Estimates for ideal, clean interfaces

With ML-r2SCAN+rVV10, we obtain for P4/mmm TiAl(110) on P63mc ZnO(11-20) (remark: this method failed a lab check: work of separation) a work of separation W_sep of 2.2 J m-2.